Estimates for ideal, clean interfaces

Calculations on a Sr(001) coating on MgTiO3(0001) with ML-estimated r2SCAN+rVV10 (remark: this method failed a lab check: a work of adhesion's change between two substrates) yield a work of separation of 1.41 J/m2.
Calculations on TiAl3(101) with a Cu2SnTe3(101) overlayer with ML-estimated r2SCAN+rVV10 yield a work of separation of 1.83 J/m2.
With ML-estimated r2SCAN+rVV10, we obtain for P21/c NdS2(100) on P4/nmm LaSF(101) a work of separation of 1.38 J/m2.
Calculations on R-3m PdCoO2(0001) on P3221 SiO2(01-11) with ML-estimated r2SCAN+rVV10 (remark: this method failed a lab check: work of separation) yield a work of separation of 2.62 J/m2.
Calculations on Fd-3m LaMg2(100) on Fm-3m ScSe(100) with ML-estimated r2SCAN+rVV10 yield a work of separation of 0.99 J/m2.
With ML-estimated r2SCAN+rVV10, we obtain for a Cu(001) coating on Mo-terminated Mo3Si(001) (remark: this method has passed no lab check, and failed one on pairs that react) a work of separation of 3.66 J/m2.
Calculations on Fm-3m YH2(111) on Pm-3m AuZn(111) with ML-estimated r2SCAN+rVV10 yield a work of separation of 1.97 J/m2.
With ML-estimated r2SCAN+rVV10, we obtain for R-3m PtTe(0001) on Pnma NiSi(011) a work of separation of 1.03 J/m2.
Calculations on Os(0001) with a CoSi(100) overlayer with ML-estimated r2SCAN+rVV10 yield a work of separation of 4.31 J/m2.
Calculations on TiSi(110) with a NiGe(001) overlayer with ML-estimated r2SCAN+rVV10 yield a work of separation of 2.59 J/m2.
Calculations on LaMg2(111) with a ScNi2(111) overlayer with ML-estimated r2SCAN+rVV10 yield a work of separation of 3 J/m2.
With ML-estimated r2SCAN+rVV10, we obtain for CsAu(110) with a Ho(10-11) overlayer (remark: this method failed a lab check: work of separation) a work of separation of 1.19 J/m2.
Calculations on Cr2O3(01-12) with a Re(10-11) overlayer with ML-estimated r2SCAN+rVV10 (remark: this method failed a lab check: work of separation) yield a work of separation of 2.68 J/m2.
With ML-estimated r2SCAN+rVV10, we obtain for MgTe2O5(010) with a RbAgO(110) overlayer a work of separation of 0.7 J/m2.
With ML-estimated r2SCAN+rVV10, we obtain for PtTe2(0001) with a Nb(111) overlayer a work of separation of 2.36 J/m2.
Calculations on Cmcm SrSn(111) on Pn-3m SiC2N4(100) with ML-estimated r2SCAN+rVV10 (remark: this method failed a lab check: work of separation) yield a work of separation of 0.9 J/m2.
Calculations on CaCl2(110) with a FeRh(100) overlayer with ML-estimated r2SCAN+rVV10 (remark: this method failed a lab check: work of separation) yield a work of separation of 0.68 J/m2.
With ML-estimated r2SCAN+rVV10, we obtain for Fm-3m TiC(100) on Cmcm HfGe2(021) a work of separation of 1.84 J/m2.
With ML-estimated r2SCAN+rVV10, we obtain for cubic ZnS(110) with a PbTe(100) overlayer a work of separation of 0.31 J/m2.
Calculations on TlBiS2(10-14) with a CaPtO3(010) overlayer with ML-estimated r2SCAN+rVV10 yield a work of separation of 1.48 J/m2.
Calculations on AlInAs2(100) [zincblende (110)] with a BaZrO3(110) overlayer with ML-estimated r2SCAN+rVV10 yield a work of separation of 1.72 J/m2.
Calculations on Cmcm TiSi2(010) on P-6m2 WC(10-10) with ML-estimated r2SCAN+rVV10 yield a work of separation of 4.02 J/m2.
Calculations on Nb5Ge3(110) with a Nb3Pt(110) overlayer with ML-estimated r2SCAN+rVV10 yield a work of separation of 4.75 J/m2.
Calculations on GaF3(0001) with a HfW2(111) overlayer with ML-estimated r2SCAN+rVV10 (remark: this method failed a lab check: work of separation) yield a work of separation of 3.09 J/m2.